The ML-estimated hardness of Pnma EuCuBiS$_{3}$ at room temperature is 125 HV.